Rough figures, taken from calculations and perturbed at random

Q: What does approximate HSE06 give for Mg at an Al site beside substitutional Mg on the Al sublattice in θ-Al2O3 in C2/m?
A: The thermodynamic charge transition level (0/-1) from the valence band is 0.84 eV.

Q: What does approximate HSE06 give for Mg on B's site next to a vacancy of B in bulk hexagonal BN (remark: Mg_B–v_B(-1) has rearranged away from the named sites; Mg_B–v_B(-2) may not be converged; Mg_B–v_B can rearrange into a lower defect)?
A: The transition level above valence band (-1/-2) is 2.65 eV.

Q: What does approximate HSE06 give for a complex of a C atom occupying a Ga site and a Sc_Ga substitution in wurtzite GaN in P63mc?
A: The transition level above valence band (+1/0) is 3.46 eV.

Q: What does approximate HSE06 give for Mg on Hf's site next to interstitial Cu in monoclinic HfO2 in P21/c?
A: The transition level above valence band (-1/-3) is 5.56 eV.

Q: What does approximate HSE06 give for the Hf_Si-Zr_Si complex in alpha-quartz SiO2 in P3221?
A: The ε(+1/0) above the valence band maximum is 0.72 eV.

Q: What does approximate HSE06 give for a single Ga atom replacing Si immediately neighbouring an interstitial O atom in 4H-SiC?
A: The transition level above valence band (0/-1) is 1.48 eV.

Task: estimate the approximate HSE06 result for Sc in place of one Al atom in 2H-AlN (remark: at or just beyond a band edge in HSE06).
Answer: transition level above valence band (0/-1) 6.01 eV

Task: estimate the approximate HSE06 result for Al on Si's site next to Al on Si's site in silicon.
Answer: thermodynamic charge transition level (0/-1) from the valence band 0.77 eV

Task: estimate the approximate HSE06 result for a nearest-neighbor pair of N substituting for O and C in place of one O atom in monoclinic ZrO2 in P21/c (remark: C_O–N_O(+7) may not be converged; a level of C_O–N_O may be missing).
Answer: thermodynamic charge transition level (+7/+5) from the valence band 0.53 eV

Task: estimate the approximate HSE06 result for fluorine in place of one sulfur atom paired with substitutional oxygen on the sulfur sublattice in bulk 2H-MoS2.
Answer: (0/-1) level measured from the valence band maximum 1.87 eV